Estimates from a network trained on simulations for known or invented materials (not first-principles results).

We ran ML-r2SCAN meta-GGA on rhombohedral Mg5Ni8GePt5 (R-3m) and found that its σ_abs/V for a small spherical nanoparticle in water at λ = 400–700 nm is 18.5 μm²/μm³.